Q: What does ML-r²SCAN+rVV10 give for LaScSe$_{31}$Sr$_{32}$Te$_3$ [Cmcm]?
A: The ν is 0.235.

Q: What does ML-r²SCAN+rVV10 give for BaAsIn [P-6m2]?
A: The ν is 0.258.

Task: estimate the ML-r²SCAN+U result for GeO$_2$Ti [P2/m].
Answer: ν 0.293

Q: What does ML-DFT-r2SCAN give for BaPt2AlSi [P4/nmm]?
A: The ν is 0.381.

Q: What does ML-DFT-r2SCAN give for CaHg$_3$La$_3$Os$_3$Si$_3$ [P4/nmm]?
A: The ν is 0.302.

Task: estimate the ML-r²SCAN+U result for F$_6$GeHg$_2$V$_3$ [P$\bar{1}$].
Answer: ν 0.343

Task: estimate the ML-r²SCAN+rVV10 result for C$_3$H$_4$N$_3$OKS$_3$ [P$\bar{1}$].
Answer: ν 0.300

Q: What does ML-r²SCAN+rVV10 give for C$_2$H$_8$Cl$_2$N$_4$NiS$_2$ [Cc]?
A: The ν is 0.314.

Task: estimate the ML-r²SCAN+rVV10 result for Ag2CdSnSe2S2 [C2].
Answer: ν 0.394

Task: estimate the ML-DFT-r2SCAN result for Au$_3$Ca$_3$Sb$_4$ [I$\bar{4}$3d].
Answer: ν 0.331

Task: estimate the ML-DFT-r2SCAN result for Al$_2$B$_3$Zn$_2$ [C2/m].
Answer: ν 0.269

Task: estimate the ML-DFT-r2SCAN result for C$_2$CoZr [P4$_1$].
Answer: ν 0.263

Task: estimate the ML-DFT-r2SCAN result for Fe$_7$In$_{12}$Mg$_{21}$ [C2/m].
Answer: ν 0.273

Q: What does ML-DFT-r2SCAN give for CoCuY$_2$ [Fm$\bar{3}$m]?
A: The ν is 0.277.

Task: estimate the ML-DFT-r2SCAN result for Ir$_2$Pd$_4$Ru [R$\bar{3}$m].
Answer: ν 0.328

Task: estimate the ML-r²SCAN+rVV10 result for Ba2Sn3Bi2 [C2/m].
Answer: ν 0.380

Q: What does ML-DFT-r2SCAN give for Cl$_2$ScZr$_2$ [P4/mbm]?
A: The ν is 0.264.

Task: estimate the ML-DFT-r2SCAN result for CoCu$_4$Ga$_6$Mg$_6$Pt [P2$_1$/m].
Answer: ν 0.299

Q: What does ML-r²SCAN+rVV10 give for N$_5$O$_{23}$S$_3$Y$_3$ [P1]?
A: The ν is 0.292.

Q: What does ML-DFT-r2SCAN give for AgBiSSe [Pnnm]?
A: The ν is 0.351.

Q: What does ML-DFT-r2SCAN give for Nb$_3$O$_6$Pb [Cmmm]?
A: The ν is 0.315.

Q: What does ML-DFT-r2SCAN give for TiV2B2N [Pmmn]?
A: The ν is 0.204.

Task: estimate the ML-DFT-r2SCAN result for Sr4Cu2Sn8IrAu4 [P4/mmm].
Answer: ν 0.358

Task: estimate the ML-DFT-r2SCAN result for Al$_3$GeRh$_4$ [I4/mmm].
Answer: ν 0.331